## In<sub>0.3125</sub>Ga<sub>0.6875</sub>As<sub>0.0625</sub>Sb<sub>0.9375</sub>/Al<sub>x</sub>Ga<sub>1−x</sub>Sb (x = 0.5625) heterojunction on a (001) Si<sub>0.25</sub>Ge<sub>0.75</sub> substrate
ML-HSE06 with spin–orbit coupling results
remark: this method failed a lab check
ΔE<sub>v</sub> (In<sub>0.3125</sub>Ga<sub>0.6875</sub>As<sub>0.0625</sub>Sb<sub>0.9375</sub> relative to Al<sub>0.5625</sub>Ga<sub>0.4375</sub>Sb): 0.33 eV

## K<sub>2</sub>NdScCuCl<sub>10</sub> (space group R-3m, no. 166)
ML-hybrid DFT (HSE06) results
remark: 4f levels left out
predicted VBM–CBM gap: 2.32 eV

## La<sub>3</sub>Rh<sub>8</sub>Au (space group R-3m, no. 166)
ML-DFT (r2SCAN) results
predicted VBM–CBM gap: 0.00 eV

## Sr<sub>2</sub>YbReO<sub>6</sub> (space group Fm-3m, no. 225)
ML-DFT (r2SCAN) results
bulk modulus B<sub>0</sub>: 154 GPa